Surrogate-model predictions

[surrogate HSE06] Cu₂O [Pn3̄m, #224], nearest-neighbor Ca_Cu–Va_Cu pair: complex binding energy for (Ca_Cu–Va_Cu)× formed from Ca_Cu• + Va_Cu′ (positive if bound) = 1.33 eV
[ML-estimated HSE06] Si, nearest-neighbor Se_Si–Fᵢ pair: complex binding energy for (Se_Si–Fᵢ)• formed from Se_Si× + Fᵢ• (positive if bound) = 1.49 eV
[ML-HSE06] alpha-Al₂O₃ [R3̄c, #167], nearest-neighbor Te_O–Zr_Al pair: complex binding energy for (Te_O–Zr_Al)•••• formed from Te_O••• + Zr_Al• (positive if bound) = -0.57 eV
[ML-estimated HSE06] HfO2 [Pca21], Al on Hf's site next to interstitial O: complex binding energy for neutral pair from neutral constituents (positive if bound) = 1.07 eV